Machine-learning estimates, not calculations

cubic LaS(100)/tetragonal BaS3(001) stack
functional: estimated r2SCAN+rVV10
remark: this method failed a lab check: work of separation
separation work: 1.83 J/m²

cubic Cu3VS4(110)/pyrochlore La2Zr2O7(110) stack
functional: estimated r2SCAN+rVV10
separation work: 0.79 J/m²

trigonal Co2AlSi2(01-11)/hcp Er(0001) stack
functional: estimated r2SCAN+rVV10
separation work: 3.41 J/m²

Pm-3n Nb3Sn(100) on P6/mmm AlB2(0001)
functional: estimated r2SCAN+rVV10
separation work: 3.8 J/m²

cubic CrN(100)/cubic ZnGa2O4(100) stack
functional: estimated r2SCAN+rVV10
separation work: 2.16 J/m²

cubic LaS(100)/tetragonal MnPd(101) stack
functional: estimated r2SCAN+rVV10
separation work: 1.86 J/m²

orthorhombic ZrSi(010)/orthorhombic MgTi2O5(001) stack
functional: estimated r2SCAN+rVV10
remark: this method failed a lab check: work of separation
separation work: 0.92 J/m²

half-Heusler NdPdBi(110)/stannite Cu2CdSnTe4(101) stack
functional: estimated r2SCAN+rVV10
separation work: 1.31 J/m²

L12 Ni3Si(110)/C15 MgCu2(111) stack
functional: estimated r2SCAN+rVV10
separation work: 3.72 J/m²

trigonal SrMg2As2(0001)/Ruddlesden-Popper Ca3Ti2O7(100) stack
functional: estimated r2SCAN+rVV10
separation work: 1.35 J/m²

Ir(001)/Ta-terminated ε-Fe2N-type Ta2N(10−11) stack
functional: estimated r2SCAN+rVV10
remark: this method has passed no lab check, and failed one on pairs that react
ideal work of separation (W_sep): 6.15 J/m²

Li(110)/TaN-terminated ε-Fe2N-type Ta2N(10−11) stack
functional: estimated r2SCAN+rVV10
remark: this method has passed no lab check, and failed one on pairs that react
ideal work of separation (W_sep): 2.13 J/m²